Estimated by a model fitted to DFT

estimated r²SCAN+rVV10 predicts that the P$\bar{6}$m2 LiPd(10$\bar{1}$0)/Fm$\bar{3}$m SrF$_{2}$(111) interface (remark: this method failed a lab check: work of separation) has a work of separation of 0.64 J/m².
estimated r²SCAN+rVV10 predicts that the Fm$\bar{3}$m Yb(111)/Fm$\bar{3}$m PmPo(100) interface has a work of separation of 1.33 J/m².
estimated r²SCAN+rVV10 gives the Fm$\bar{3}$m TbAs(100)/Pnma IrGe(001) interface a work of separation of 1.7 J/m².
estimated r²SCAN+rVV10 gives the P$\bar{4}$m2 InGaP$_{2}$(100) [zincblende (110)]/Pbam Bi$_{2}$Al$_{4}$O$_{9}$(100) interface a work of separation of 0.79 J/m².
estimated r²SCAN+rVV10 gives Cu(001) on top of bixbyite-structured Y$_{2}$O$_{3}$(110) (remark: this method failed a lab check: a work of adhesion's change between two substrates) a work of separation of 1.19 J/m².
estimated r²SCAN+rVV10 predicts that the Pnma PtSi(101)/I4/mcm Ir$_{3}$Si(110) interface has a work of separation of 4.26 J/m².
estimated r²SCAN+rVV10 gives the Pm$\bar{3}$n V$_{3}$Ge(111)/P$\bar{3}$m1 MgBe$_{2}$N$_{2}$(0001) interface (remark: this method failed a lab check: work of separation) a work of separation of 1.79 J/m².
estimated r²SCAN+rVV10 gives the Pnma IrGe(011)/Immm K$_{2}$PtS$_{2}$(001) interface (remark: this method failed a lab check: work of separation) a work of separation of 0.54 J/m².